# Properties predicted by machine learning for materials that may not exist (not simulated directly)

[ML-r2SCAN with HSE06's shift] a-TaHfPOx (Ta:Hf:P = 69:22:9) (remark: a learned potential made the glass; this method failed a lab check): predicted Tauc gap = 4.8 eV
[ML-r2SCAN with HSE06's shift] a-Hf-Al-Si-O-N (cation ratio Hf:Al:Si = 74:15:11, N/(N+O) = 0.3) (remark: a learned potential made the glass; this method failed a lab check): predicted Tauc gap = 3.9 eV
[ML-r2SCAN with HSE06's shift] a-LaHfAlOx (La:Hf:Al = 67:29:4) (remark: a learned potential made the glass; this method failed a lab check): predicted Tauc gap = 5.3 eV
[ML-r2SCAN with HSE06's shift] amorphous Zn54Hf30Fe16 oxide (remark: a learned potential made the glass; this method failed a lab check): predicted Tauc gap = 3.8 eV
[ML-r2SCAN with HSE06's shift] amorphous Ge59Te23S18 (remark: a learned potential made the glass; this method failed a lab check): predicted Tauc gap = 0.4 eV
[ML-r2SCAN with HSE06's shift] amorphous tin germanium oxide (Ge/(Sn+Ge) = 0.33) (remark: a learned potential made the glass; this method failed a lab check): predicted Tauc gap = 2.5 eV
[ML-r2SCAN with HSE06's shift] a-In–Ge–S (10 at.% In, 9 at.% Ge and 81 at.% S) (remark: a learned potential made the glass; this method failed a lab check): predicted Tauc gap = 2.2 eV
[ML-r2SCAN with HSE06's shift] Sn–Ge–As metallic glass (70 at.% Sn, 5 at.% Ge and 25 at.% As) (remark: a learned potential made the glass; this method failed a lab check): predicted Tauc gap = 0.3 eV
[ML-r2SCAN with HSE06's shift] a-Ge–As–Te–S (16 at.% Ge, 48 at.% As, 7 at.% Te and 29 at.% S) (remark: a learned potential made the glass; this method failed a lab check): predicted Tauc gap = 1.1 eV
[ML-r2SCAN with HSE06's shift] a-Ag–Si–Te–Se (11 at.% Ag, 33 at.% Si, 21 at.% Te and 35 at.% Se) (remark: a learned potential made the glass; this method failed a lab check): predicted Tauc gap = 1.3 eV
[ML-r2SCAN with HSE06's shift] a-Mg-La-W-O-N (cation ratio Mg:La:W = 79:14:7, N/(N+O) = 0.28) (remark: a learned potential made the glass; this method failed a lab check): predicted Tauc gap = 3.5 eV
[ML-r2SCAN with HSE06's shift] a-TaTiNbOx (Ta:Ti:Nb = 53:42:5) (remark: a learned potential made the glass; this method failed a lab check): predicted Tauc gap = 4.3 eV
[ML-r2SCAN with HSE06's shift] a-Si-Al-Pb-O-N (cation ratio Si:Al:Pb = 56:30:14, N/(N+O) = 0.35) (remark: a learned potential made the glass; this method failed a lab check): predicted Tauc gap = 4.2 eV
[ML-r2SCAN with HSE06's shift] a-Hf-Al-La-O-N (cation ratio Hf:Al:La = 44:38:18, N/(N+O) = 0.5) (remark: a learned potential made the glass; this method failed a lab check): predicted Tauc gap = 3.6 eV
[ML-r2SCAN with HSE06's shift] a-Pb–As–Se (22 at.% Pb, 20 at.% As and 58 at.% Se) (remark: a learned potential made the glass; this method failed a lab check): predicted Tauc gap = 1.4 eV
[ML-r2SCAN with HSE06's shift] a-HfYOx (Hf:Y = 65:35) (remark: a learned potential made the glass; this method failed a lab check): predicted Tauc gap = 5.5 eV